Estimates, from a fitted model

Columns: ML-estimated formation enthalpy [eV/atom]; ML-estimated Debye characteristic temperature [K]; ML-estimated linear thermal expansion coefficient [×10⁻⁶ K⁻¹]; ML-estimated bulk modulus [GPa]; ML-estimated thermal conductivity [W/(m K)]
I2 O7 = -0.14, 275, 28.8, 28, 5.6
C1 S4 Zn2 = -0.50, 254, 13.7, 33, 1.83
Al1 F1 O1 = -3.73, 828, 7.5, 160, 25.0
Li6 O7 Pd1 S1 = -2.01, 519, 20.3, 65, 2.38
Fe1 I3 (P2₁/c) = -0.30, 118, 28.4, 12, 1.11
Cs1 F4 Nd1 = -3.94, 243, 20.1, 44, 1.67
Ba2NbFeW2O10 = -2.64, 370, 9.8, 130, 2.02
Na2 Se5 = -0.54, 175, 30.0, 18, 0.91
Y3ScO = -1.35, 337, 12.5, 70, 12.9
H2 Ni1 = 0.01, 589, 15.5, 140, 40.3
N1 Y3 = -0.95, 317, 10.0, 73, 8.3
Cs4 F2 S1 = -2.13, 145, 32.0, 18, 0.51
O13 Rb2 W4 = -2.25, 311, 10.1, 90, 2.57
Br6 K3 Pr1 = -2.13, 145, 35.1, 14, 0.67
C2 Mo3 = -0.15, 616, 6.5, 330, 22.5
Br1 Ca6 O16 Te3 Tm1 = -2.60, 430, 12.6, 110, 1.60
Hf2 Se3 = -1.47, 242, 11.1, 73, 7.6
Hf1 Li1 N2 = -1.47, 488, 11.0, 150, 8.1
Ag1 B1 = 0.19, 348, 13.2, 120, 48.2
N3 Na1 Sn2 = -0.16, 440, 10.3, 110, 14.1
Si1 Te1 (Pm3̄m) = 0.05, 263, 16.4, 54, 20.3
AgAl5Te8 = -0.56, 202, 8.9, 34, 1.64
SmCo0.9Fe0.1O2.982 = -2.61, 456, 9.6, 180, 3.77
Ca0.2Cd0.8F2 (Fm-3m) = -2.79, 341, 18.9, 100, 1.87